Estimates, from a fitted model

# ML-estimated optical refractive index; ML-estimated enthalpy of formation [eV/atom]
CuH12O2N2F4 = 1.49, -1.06
BaAgSeF = 2.28, -2.23
RbAlBr4 = 1.63, -1.69
monoclinic KTb(CO3)2 (space group #15) = 1.65, -2.40
LiAg(CN)2 = 1.66, 0.08
monoclinic Nb3O9Tb (space group #14) = 2.30, -3.13
PrIn3La4O12 = 2.06, -3.06
F3FeH4N = 1.48, -1.44
LiBeBS3 = 2.18, -1.02
AlCu6N3F6 = 2.16, -1.10
K2PtI2Cl4 = 2.12, -1.21
Zn0.245Cu0.105Sr0.33Ba0.32Cl2 = 1.70, -2.32
Rb2Sr2Te3O12 = 1.81, -1.90
NbH4O4F = 1.73, -1.78
Hg(YH3)2Cl2 = 2.12, -0.91
SmS8H5Se2 = 2.26, -0.41